{"compound": "Pt2ZnCo", "space_group": "Imm2", "method": "ML-r2SCAN", "elastic constant C12 [GPa]": 147}
{"compound": "MoPt6Ga", "space_group": "P4/mmm", "method": "ML-r2SCAN", "elastic constant C12 [GPa]": 209}
{"compound": "LaY2Ir2", "space_group": "C2/c", "method": "ML-r2SCAN", "elastic constant C12 [GPa]": 64}
{"compound": "HfCoGe6Rh3", "space_group": "R-3m", "method": "ML-r2SCAN", "elastic constant C12 [GPa]": 114}
{"compound": "BaAgGa", "space_group": "C2/m", "method": "ML-r2SCAN", "elastic constant C12 [GPa]": 23}
{"compound": "MgAu2F8", "space_group": "P21/c", "method": "ML-r²SCAN+U", "elastic constant C12 [GPa]": 16}
{"compound": "gallium tantalate", "space_group": "I41md", "method": "ML-r2SCAN", "elastic constant C12 [GPa]": 33}
{"compound": "HfGeGa", "space_group": "Cm", "method": "ML-r2SCAN", "elastic constant C12 [GPa]": 72}
{"compound": "ordered Mg0.2Zn0.8Se", "space_group": "I-4", "method": "ML-r²SCAN+rVV10", "elastic constant C12 [GPa]": 48}
{"compound": "Ba2Ag2Rh", "space_group": "P63/mmc", "method": "ML-r2SCAN", "elastic constant C12 [GPa]": 37}
{"compound": "BaFe6As4O20", "space_group": "Pm", "method": "ML-r²SCAN+U", "elastic constant C12 [GPa]": 58}
{"compound": "MgAl4As4S", "space_group": "C2/c", "method": "ML-r2SCAN", "elastic constant C12 [GPa]": 38}
{"compound": "V4ZnAuB2", "space_group": "P-6m2", "method": "ML-r2SCAN", "elastic constant C12 [GPa]": 108}
{"compound": "ScInF4", "space_group": "C2/c", "method": "ML-r2SCAN", "elastic constant C12 [GPa]": 20}
{"compound": "SrMgSi3O8", "space_group": "I41/amd", "method": "ML-r2SCAN", "elastic constant C12 [GPa]": 80}
{"compound": "LuGaF4", "space_group": "C2/c", "method": "ML-r2SCAN", "elastic constant C12 [GPa]": 33}
{"compound": "MgAgGa", "space_group": "Pmma", "method": "ML-r2SCAN", "elastic constant C12 [GPa]": 52}
{"compound": "GdBO2Te", "space_group": "Cmc21", "method": "ML-r2SCAN", "elastic constant C12 [GPa]": 19}
{"compound": "weberite-type Ag2NiGaF7", "method": "ML-r²SCAN+U", "elastic constant C12 [GPa]": 71}
{"compound": "ZnMn2GeO6", "space_group": "R3", "method": "ML-r²SCAN+U", "elastic constant C12 [GPa]": 157}
{"compound": "Hf5Ga6", "space_group": "Cmmm", "method": "ML-r2SCAN", "elastic constant C12 [GPa]": 77}
{"compound": "Ca10In5Sn11Pd3", "space_group": "P2/m", "method": "ML-r2SCAN", "elastic constant C12 [GPa]": 33}
{"compound": "Ca3InAl", "space_group": "Cmcm", "method": "ML-r2SCAN", "elastic constant C12 [GPa]": 23}
{"compound": "Tb3NiGe2", "space_group": "Pnma", "method": "ML-r2SCAN", "elastic constant C12 [GPa]": 55}